Surrogate-model predictions

Crystal; Functional; Remark; Result
α-cristobalite-structured SiO2(111) with a CoAl(110) overlayer; ML-r²SCAN+rVV10; this method failed a lab check: a work of adhesion's change between two substrates; ideal work of separation (W_sep) 1 J/m²
Sc5Ge3(0001) (P63/mcm)/Mo(111) (Im-3m) interface; ML-r²SCAN+rVV10; -; separation work 4.07 J/m²
I41/a CaWO4(001) on P21/m HfS3(001); ML-r²SCAN+rVV10; -; separation work 0.26 J/m²
NbSe3(001) (P21/m)/AgTaF6(001) (P42/mcm) interface; ML-r²SCAN+rVV10; this method failed a lab check: work of separation; separation work 0.48 J/m²
Sr2Nb2O7(010) (Cmc21)/AlGaAs2(100) (P-4m2) [zincblende (110)] interface; ML-r²SCAN+rVV10; -; separation work 1.28 J/m²
TmIn3(100) (Pm-3m)/Pm(0001) (P63/mmc) interface; ML-r²SCAN+rVV10; -; separation work 2.35 J/m²
P6/mmm NbB2(10-11) on Fddd RuAl2(001); ML-r²SCAN+rVV10; this method failed a lab check: work of separation; separation work 2.83 J/m²
Fm-3m Ir(100) on I4/mmm Ca4Sb2O(001); ML-r²SCAN+rVV10; this method failed a lab check: work of separation; separation work 2.13 J/m²
FeGa3(001) (P42/mnm)/MgSe(100) (Fm-3m) interface; ML-r²SCAN+rVV10; -; separation work 0.58 J/m²
P-3m1 Ag2F(10-10) on P-3m1 MgI2(0001); ML-r²SCAN+rVV10; this method failed a lab check: work of separation; separation work 0.36 J/m²
Pd3S(110) (Cmcm)/CdF2(110) (Fm-3m) interface; ML-r²SCAN+rVV10; this method failed a lab check: work of separation; separation work 0.86 J/m²
Na(110) on TiO2(101) (anatase structure); ML-r²SCAN+rVV10; this method failed a lab check: a work of adhesion's change between two substrates; ideal work of separation (W_sep) 1.13 J/m²
MgAg(110) (Pm-3m)/ScGe(001) (Cmcm) interface; ML-r²SCAN+rVV10; -; separation work 1.56 J/m²
PrPt2(110) (Fd-3m)/Pd5B2(100) (C2/c) interface; ML-r²SCAN+rVV10; -; separation work 3.12 J/m²
LaN(100) (Fm-3m)/SnO2(101) (P42/mnm) interface; ML-r²SCAN+rVV10; -; separation work 2 J/m²
CaMgC2O6(10-11) (R-3)/BaNiO3(10-10) (P63/mmc) interface; ML-r²SCAN+rVV10; -; separation work 0.93 J/m²
PbTiO3(110) (Pm-3m)/MgGeP2(110) (I-42d) interface; ML-r²SCAN+rVV10; -; separation work 1.49 J/m²
Sn(101) (I41/amd)/Co(111) (Fm-3m) interface; ML-r²SCAN+rVV10; -; separation work 2.8 J/m²
Y2BiO2(001) (I4/mmm)/CaSnO3(010) (Pnma) interface; ML-r²SCAN+rVV10; this method failed a lab check: work of separation; separation work 3.28 J/m²
Rb2O(111) (Fm-3m)/AgScO2(0001) (R-3m) interface; ML-r²SCAN+rVV10; -; separation work 1.66 J/m²
BaTiO3(11-20) (R3m)/PbZrO3(001) (Pbam) interface; ML-r²SCAN+rVV10; -; separation work 1.2 J/m²
Zr-terminated CaZrO3(010) with a Ce(001) overlayer; ML-r²SCAN+rVV10; this method failed a lab check: a work of adhesion's change between two substrates; ideal work of separation (W_sep) 1.73 J/m²
P4/mmm K2PdCl4(001) on Fd-3m ZnAl2S4(100); ML-r²SCAN+rVV10; -; separation work 0.3 J/m²
Pm-3m NdZn(111) on Fm-3m Pt(111); ML-r²SCAN+rVV10; -; separation work 4.17 J/m²
Co2FeAl(111) (Fm-3m)/La3TaO7(110) (Cmcm) interface; ML-r²SCAN+rVV10; this method failed a lab check: work of separation; separation work 1.86 J/m²
CuAu3(110) (Pm-3m)/SiC2N4(100) (Pn-3m) interface; ML-r²SCAN+rVV10; this method failed a lab check: work of separation; separation work 0.87 J/m²
TaS3(10-2) (P21/m)/Mo3Ge(100) (Pm-3n) interface; ML-r²SCAN+rVV10; -; separation work 2.34 J/m²
BN(0001) (P63/mmc)/NaLuS2(10-14) (R-3m) interface; ML-r²SCAN+rVV10; -; separation work 0.28 J/m²
GeTe(100) (Fm-3m)/NaMgAs(001) (P4/nmm) interface; ML-r²SCAN+rVV10; -; separation work 0.53 J/m²
Cd(0001) on NbN(001) (rock salt structure); ML-r²SCAN+rVV10; this method has passed no lab check, and failed one on pairs that react; ideal work of separation (W_sep) 1.11 J/m²
LiCl(110) with a Sc(0001) overlayer; ML-r²SCAN+rVV10; this method failed a lab check: a work of adhesion's change between two substrates; ideal work of separation (W_sep) 0.89 J/m²
Pt3Ge(101) (I4/mcm)/Ru2B3(10-12) (P63/mmc) interface; ML-r²SCAN+rVV10; -; separation work 3.87 J/m²